Rh3Se8 on SiGe(110); ML-r2SCAN; areal energy density of the interface: 0.42 J m⁻²
Ga3AlP4 in P-43m, P vacancy (VP); ML-r2SCAN with HSE06 band edges (remark: further charges may be stable); (-/0) defect level above the top of the valence band: 1.35 eV
amorphous Ge31Te44Se25; an ML model of a learned potential; mass density: 4.86 g/cm³
Co2Ni2GeO9 in P-1; ML-r2SCANh; static εr: 14.4
Fe/BeTe (001) metal-semiconductor junction; ML-r2SCAN; areal energy density of the interface: 3.55 J m⁻²
Rh in Fm-3m, dilute Ir solute; ML-r2SCAN; solution energy relative to the elemental solute: -0.02 eV
amorphous Ge6Si12Te54Se28; ML-HSE06 (remark: a learned potential made the glass); predicted electronic band gap ignoring tail states: 1.62 eV
SrSn2Se4 in I222, Sn_i diffusion, ion charge: 1, path: the easiest; ML-r2SCAN+rVV10 on a learned potential's paths; diffusion barrier: 0.43 eV
strontium nitrate (Sr(NO3)2) in Pa-3, Sr-site Ni (NiSr); ML-HSE06 (remark: further charges may be stable); (-/0) defect level above the top of the valence band: 4.83 eV
amorphous 78.6Ta2O5·14.3TiO2·7.1SiO2; ML-r2SCAN+rVV10 (remark: a learned potential made the glass); mass density: 7.05 g/cm³
amorphous Zn14Sb22S64; ML-r2SCAN+rVV10 (remark: a learned potential made the glass); ΔE_form: -0.27 eV atom⁻¹
Sc2NiPt3 in Cmmm, neutral Pt vacancy, Pt-rich; ML-r2SCAN; defect formation energy: 2.31 eV
zabuyelite-type Li2CO3 (001) covered by Pt (111); ML-r2SCAN+rVV10 with HSE06 band edges; Schottky barrier Φn: 5.04 eV
monolayer ZrS3 on NbS2; ML-r2SCAN+rVV10; unrelaxed work of separation W_sep: 0.28 J m⁻²
Sc7MnCS3O3 in Cc; ML-r2SCAN; plasma frequency: 1.68 eV
Si–Al0.75Ga0.25As0.8125P0.1875 heterointerface, (110) orientation, at the in-plane lattice constant of Ge; ML-HSE06 + spin-orbit coupling (remark: this method failed a lab check); valence band offset Ev(first layer) − Ev(second layer): 0.40 eV